A fitted model's guesses.

At the ML-r²SCAN with HSE06's shift level, amorphous B$_{16.8}$Hf$_{9.7}$Mg$_{8.6}$Ti$_{3.9}$O$_{61}$ (remark: a learned potential made the glass; this method failed a lab check) shows an estimated optical gap E$_{opt}$ from Tauc extrapolation of 4.43 eV.